Output of a DFT surrogate for known or invented materials (not first-principles results).

We ran ML-r2SCAN+rVV10 on the tetragonal NbP(001)/tetragonal La$_{2}$O$_{2}$Te(103) interface, fit 2 (remark: this method failed a lab check) and found that its work per unit area to separate the interface into two free surfaces is 1.82 J/m^2. We ran an ML model of a learned potential on glassy Si$_{25.8}$La$_{5.4}$Sr$_{4.7}$O$_{64.2}$ and found that its volumetric mass density is 3.19 g cm⁻³.